Learned estimates of DFT results for materials that may not exist.

Ca6Sb2Se3 [C2/m], neutral Se vacancy, Se-rich
functional: ML-r2SCAN+rVV10
defect formation enthalpy ΔH<sub>f</sub>: 4.95 eV